Rough figures, taken from calculations and perturbed at random.

Method: approximate DFT-HSE06; property: impurity energy at the interface relative to the Si interior; structure: Cu as an interstitial at the interface of Ge on Si(111) (1.95×10¹⁴ per cm²) (remark: another sort of site lies lower); value: about -0.01 eV.
For Al- or Ga-site Cd at the Al0.5Ga0.5As-on-GaAs(001) interface (2D concentration of 0.78×10¹⁴ atoms per cm²), the interfacial segregation energy relative to bulk Al0.5Ga0.5As at the approximate DFT-r2SCAN level of theory is -0.08 eV.
Modelling S in place of Ge or Si at the interface of Si on Si0.75Ge0.25(001) (0.83×10¹⁴ per cm²) (remark: the alloy is an ordered stand-in) with approximate DFT-r2SCAN, one finds that the impurity energy at the interface relative to the Si interior is about -0.09 eV.
[approximate DFT-r2SCAN] The impurity energy at the interface relative to the Si interior for Na as an interstitial at the interface of Si0.5Ge0.5 on Si(111) (1.95×10¹⁴ per cm²) (remark: the alloy is an ordered stand-in) is about -0.29 eV.
With the approximate DFT-r2SCAN functional, the interfacial segregation energy relative to bulk GaAs for Al- or Ga-site Ge at the Al0.25Ga0.75As-on-GaAs(001) interface (2D concentration of 0.78×10¹⁴ atoms per cm²) works out to about 0.05 eV.
What does approximate DFT-r2SCAN give for the impurity energy at the interface relative to the Ge interior of the Ge/Si(001) heterojunction with In on an interfacial Ge or Si site (2D concentration of 1.69×10¹⁴ atoms per cm²)? about 0.11 eV.
The impurity energy at the interface relative to the Si interior obtained with approximate DFT-HSE06 for the Si/Si0.75Ge0.25(001) heterostructure with Be replacing an interfacial Ge or Si atom (2D concentration of 1.66×10¹⁴ atoms per cm²) (remark: the alloy is an ordered stand-in) is about -0.34 eV.
For reference, the approximate DFT-r2SCAN interfacial segregation energy relative to bulk Si0.5Ge0.5 for Cl (interstitial) at the boundary between the Si0.5Ge0.5 layer and the underlying Si(110) (2D concentration of 1.19×10¹⁴ atoms per cm²) (remark: the alloy is an ordered stand-in) is about -0.01 eV.
The entry for Al- or Ga-site Ge at the Al0.25Ga0.75N-on-GaN(0001) interface (2D concentration of 2.85×10¹⁴ atoms per cm²) records the approximate DFT-r2SCAN interfacial segregation energy relative to bulk GaN as about 0.1 eV.
Method: approximate DFT-r2SCAN; property: interfacial segregation energy relative to bulk GaAs; structure: As- or P-site Sb at the In0.5Ga0.5P-on-GaAs(001) interface (2D concentration of 1.56×10¹⁴ atoms per cm²); value: about -0.01 eV.
The approximate DFT-HSE06 value of the interfacial segregation energy relative to bulk Si0.5Ge0.5 for Bi substituting for Ge or Si at the interface between Si0.5Ge0.5 and the Ge(001) substrate (2D concentration of 1.55×10¹⁴ atoms per cm²) (remark: the alloy is an ordered stand-in) is about 0.03 eV.
We consider As- or P-site O at the In0.5Al0.5As-on-InP(001) interface (2D concentration of 1.43×10¹⁴ atoms per cm²), for which the approximate DFT-r2SCAN interfacial segregation energy relative to bulk InP is -0.3 eV.
Based on approximate DFT-r2SCAN, the interfacial segregation energy relative to bulk GaAs for N incorporated on the As sublattice at the In0.25Ga0.75As-on-GaAs(001) interface (2D concentration of 1.56×10¹⁴ atoms per cm²) is estimated at -0.21 eV.
